Formula; Space group; Case; Theory; Remark; Result
BaSi2; I41/amd; -; ML-r2SCAN; -; plasma frequency 3.20 eV
orthorhombic molybdenum trioxide (100) covered by hexagonal aluminum nitride (10-10); -; -; ML-r2SCAN+rVV10; this method failed a lab check; W_sep 0.96 J m⁻²
lead metastannate/silver tantalate interface (substrate: PbSnO3(001)); -; -; an ML model of a dielectric-dependent hybrid + spin-orbit coupling; this method failed a lab check; conduction band step from PbSnO3 to AgTaO3 0.23 eV
NpSb2O6; C2/m; neutral Np vacancy, in the neptunium-rich limit; ML-r2SCAN; -; formation energy E_f 12.47 eV
orthorhombic PdP2O6(010)/cubic strontium titanate (100) heterostructure; -; -; ML-r2SCAN+rVV10 with HSE06 band edges; -; valence band step from SrTiO3 to PdP2O6 -1.58 eV
monolayer PdS2 on Bi(01-12); -; -; ML-r2SCAN+rVV10 with HSE06 band edges; this method failed a lab check; electron Schottky barrier 0.46 eV
amorphous Si56Y32P12 oxide; -; -; ML-r2SCAN; a learned potential made the glass; zero-frequency dielectric constant 7.6
Mn2BaSr3O5S2; I-4m2; -; ML-r2SCAN; without LO-TO splitting; highest optical phonon frequency at Γ 606 1/cm
a-Si0.67La0.33O1.83; -; -; ML-r2SCAN+rVV10; a learned potential made the glass; mass density (ρ) 3.86 g/cm³
PuNiBa2O6; Fm-3m; -; ML-HSE06; -; estimated VBM–CBM gap 2.46 eV
P63mc InN(11-20) on P63mc GaN(11-20); -; -; ML-r2SCAN+rVV10 with HSE06 band edges; -; valence band step from GaN to InN 0.40 eV
LaW on amorphous ZrO2; -; -; ML-r2SCAN; a learned potential made the glass; unrelaxed Wad 3.34 J m⁻²